Predictions of a model fitted to DFT for materials that may not exist (not calculations):

When Si0.52Mg0.48Ox glass is calculated with ML-r²SCAN (remark: a learned potential made the glass), the formation energy is -2.9 eV per atom.
We ran ML-r2SCAN+D3 on Si–Sb–S glass (42 at.% Si, 14 at.% Sb and 44 at.% S) (remark: a learned potential made the glass) and found that its formation energy is -0.3 eV per atom.
When Al0.68Ta0.2Y0.12Ox glass is calculated with ML-r²SCAN (remark: a learned potential made the glass), the formation energy is -3.2 eV per atom.
When Si–As–Te glass (5 at.% Si, 17 at.% As and 78 at.% Te) is calculated with ML-r2SCAN+D3 (remark: a learned potential made the glass), the formation energy is 0.1 eV per atom.
When lanthanum scandium oxide glass (Sc/(La+Sc) = 0.21) is calculated with ML-r²SCAN (remark: a learned potential made the glass), the formation energy is -3.3 eV per atom.
We ran ML-r²SCAN on amorphous Si62Y38 oxynitride with 40% N (remark: a learned potential made the glass) and found that its formation energy is -2.5 eV per atom.
When amorphous Se84Re16 oxynitride with 29% N is calculated with ML-r²SCAN (remark: a learned potential made the glass), the formation energy is -1.2 eV per atom.
We ran ML-r²SCAN on La0.46Al0.38Si0.1Ta0.06Ox glass (remark: a learned potential made the glass) and found that its formation energy is -3.4 eV per atom.
We ran ML-r2SCAN+D3 on Ge–Si–Te–Se glass (46 at.% Ge, 15 at.% Si, 22 at.% Te and 17 at.% Se) (remark: a learned potential made the glass) and found that its formation energy is 0.0 eV per atom.
When Si–Sb–Te glass (18 at.% Si, 7 at.% Sb and 75 at.% Te) is calculated with ML-r2SCAN+D3 (remark: a learned potential made the glass), the formation energy is 0.0 eV per atom.
We ran ML-r²SCAN on amorphous Ta40Y34Si21Al5 oxide (remark: a learned potential made the glass) and found that its formation energy is -3.2 eV per atom.
When amorphous Si92Sn8 oxynitride with 12% N is calculated with ML-r²SCAN (remark: a learned potential made the glass), the formation energy is -2.6 eV per atom.